A fitted model's guesses for materials that may not exist

ML-DFT (r2SCAN) gives tetragonal SrCa14Mg (space group P4/mmm, tetragonal) a shear elastic modulus of 8 GPa.
ML-r²SCAN+rVV10 predicts that RbTl2In2 (space group I4/mmm) has a shear elastic modulus of 12 GPa.
ML-DFT (r2SCAN) predicts that triclinic HoMn15Cr6Co18Ge9 (space group P-1, triclinic) has a shear elastic modulus of 95 GPa.
ML-DFT (r2SCAN) predicts that orthorhombic LiHf2N3 (space group Immm, orthorhombic) has a shear elastic modulus of 150 GPa.
ML-DFT (r2SCAN) gives rhombohedral CuTe2Cr3Se8 (space group R3m, rhombohedral) a shear elastic modulus of 17 GPa.
ML-DFT (r2SCAN) predicts that tetragonal SrScSnPt2 (space group I-4m2, tetragonal) has a shear elastic modulus of 30 GPa.
ML-r²SCAN+rVV10 predicts that orthorhombic Gd3Pd4Ge4 (space group Immm, orthorhombic) has a shear elastic modulus of 53 GPa.
ML-r²SCAN+rVV10 gives rhombohedral SrPb3Pt4 (space group R-3m, rhombohedral) a shear elastic modulus of 24 GPa.